# Properties predicted by machine learning

When rhombohedral ScNb2C2 (R-3m) is calculated with ML-DFT (r2SCAN), the predicted band gap is 0.00 eV.

When triclinic NaCd3HgSbSe3 (P-1) is calculated with ML-r2SCAN+rVV10, the predicted band gap is 0.55 eV.